# Predictions of a model fitted to DFT for real and hypothetical materials (not calculations)

melt-quenched amorphous Te-Ga-Sb (26 at.% Ga and 18 at.% Sb, balance Te); ML-r2SCAN+D3 (remark: a learned potential made the glass); per-atom formation energy: -0.19 eV per atom
Nb(110) on CaZrO3(001) (orthorhombic perovskite structure); ML-r2SCAN+rVV10 with HSE06 band edges; n-SBH: 1.07 eV